Rough figures, taken from calculations and perturbed at random

monoclinic HfO2 in P21/c, nearest-neighbor pair of S replacing an O atom and a La_Hf substitution / approximate HSE06 (remark: a level of La_Hf–S_O may be missing) / transition level above valence band (+1/-1): 2.31 eV